Calculated results with some random noise added

1. zinc-blende BN, interstitial In diffusion, charge state +1: approximate r²SCAN ΔE_m for 3D migration 6.03 eV
2. wurtzite GaN [P63mc], Zn on Ga's site next to a vacancy of Ga: approximate HSE06 (remark: Zn_Ga–v_Ga(-4) may not be converged; Zn_Ga–v_Ga can rearrange into a lower defect) (4-/3-) defect level above the top of the valence band 2.97 eV
3. monoclinic HfO2 [P21/c], N on O's site next to Sr on Hf's site: approximate HSE06 (remark: N_O–Sr_Hf(0) has rearranged away from the named sites; the host may rearrange around N_O–Sr_Hf(0)) (0/2+) defect level above the top of the valence band 1.58 eV
4. zinc-blende ZnS [F-43m], Cl substituting for S adjacent to Cl substituting for S: approximate HSE06 (remark: the host may rearrange around Cl_S–Cl_S(0)) (0/2+) defect level above the top of the valence band 2.54 eV
5. diamond cubic Si [Fd-3m], interstitial C next to interstitial F: approximate HSE06 association energy (p-type limit, E_F = E_v, positive = bound) 0.91 eV
6. 4H-SiC, Si vacancy adjacent to Mg substituting for Si: approximate HSE06 (remark: Mg_Si–v_Si(0) can rearrange into a lower defect; Mg_Si–v_Si(-1) can rearrange into a lower defect; the host may rearrange around Mg_Si–v_Si(-1); Mg_Si–v_Si can rearrange into a lower defect) (1-/0) defect level above the top of the valence band 1.27 eV
7. monoclinic ZrO2 [P21/c], Mg on Zr's site next to Sr on Zr's site: approximate HSE06 (remark: the host may rearrange around Mg_Zr–Sr_Zr(0); the host may rearrange around Mg_Zr–Sr_Zr(-2)) (2-/0) defect level below the bottom of the conduction band 4 eV
8. ordered Hf0.5Zr0.5O2 [Pc], La substituting for Zr, modeled as an ordered alloy: approximate HSE06 (remark: the host may rearrange around La_Zr(+1); the host may rearrange around La_Zr(+2)) (1+/2+) defect level above the top of the valence band 0.51 eV
9. α-Al2O3 [R-3c], La substituting for Al adjacent to Hf substituting for Al: approximate HSE06 association energy ((Hf_Al-La_Al) (q = +2) formed from Hf_Al (q = +1) + La_Al (q = +1), positive = bound) 0.72 eV
10. hexagonal La2O3 [P-3m1], Y substituting for La adjacent to F substituting for O: approximate HSE06 (1-/1+) defect level below the bottom of the conduction band 0.77 eV
11. cubic Y2O3 [Ia-3], Hf on Y's site next to Hf on Y's site: approximate HSE06 association energy (neutral defects, positive = bound) 0.29 eV
12. zinc-blende InP [F-43m], As substituting for In: approximate HSE06 (1+/2+) defect level above the top of the valence band 0.73 eV
13. 2H-AlN, H in an interstitial position adjacent to the N vacancy: approximate HSE06 (remark: the atom fills the vacancy) (0/2+) defect level above the top of the valence band 2.96 eV
14. beta-Ga2O3, Hf substituting for Ga adjacent to Be substituting for Ga: approximate HSE06 association energy (neutral defects, positive = bound) 3.78 eV
15. cubic GaAs, Si substituting for As adjacent to In substituting for Ga: approximate HSE06 (remark: In_Ga–Si_As(0) may not be converged) association energy ((In_Ga-Si_As) (q = 0) formed from In_Ga (q = 0) + Si_As (q = -1) + h⁺, positive = bound) 0.06 eV
16. cubic CaF2, F vacancy adjacent to Y substituting for Ca: approximate HSE06 (1-/0) defect level above the top of the valence band 9.68 eV